Approximate values from a learned model for possibly hypothetical materials:

ML-r2SCAN+rVV10 gives HgSrTe2 (P-1) an energy separation between the two lowest conduction bands of 0.44 eV. ML-r2SCAN meta-GGA predicts that BeNa2S2 (Cmc2_1) has an energy separation between the two lowest conduction bands of 0.56 eV. ML-r2SCAN meta-GGA predicts that W3Dy2O12 (C2/c) has an energy separation between the two lowest conduction bands of 0.04 eV. ML-r2SCAN meta-GGA gives Sc2CaBaO6 (C2/c) an energy separation between the two lowest conduction bands of 0.10 eV. ML-r2SCAN meta-GGA gives CsZnAlF6 (Imma) an energy separation between the two lowest conduction bands of 2.36 eV. ML-r2SCAN meta-GGA predicts that Mg7Y2Gd6GeO21 (R-3) has an energy separation between the two lowest conduction bands of 0.07 eV. ML-r2SCAN+rVV10 gives C11H11Ge3O (C2/c) an energy separation between the two lowest conduction bands of 0.02 eV. ML-r2SCAN meta-GGA predicts that KTlNiF6 (P2/m) has an energy separation between the two lowest conduction bands of 1.33 eV. ML-r2SCAN meta-GGA predicts that Rb8CaNb4Rh2O19 (R32) has an energy separation between the two lowest conduction bands of 1.21 eV. ML-r2SCAN meta-GGA gives BeZn4Se5 (I-4m2) an energy separation between the two lowest conduction bands of 0.83 eV. ML-r2SCAN meta-GGA predicts that Bi8Ca15Ba5O44 (Pm) has an energy separation between the two lowest conduction bands of 0.14 eV. ML-r2SCAN+rVV10 gives C14H8Cl2O2 (P2/c) an energy separation between the two lowest conduction bands of 0.01 eV. ML-r2SCAN+rVV10 predicts that SnMgCa2Se5 (Cmc2_1) has an energy separation between the two lowest conduction bands of 0.81 eV. ML-r2SCAN meta-GGA gives ZrLiF5 (C2/c) an energy separation between the two lowest conduction bands of 0.04 eV. ML-r2SCAN meta-GGA predicts that Be2LiNa2F7 (Cm) has an energy separation between the two lowest conduction bands of 2.73 eV. ML-r2SCAN+rVV10 gives Ba5Sb2SSe (P4/mmm) an energy separation between the two lowest conduction bands of 0.08 eV.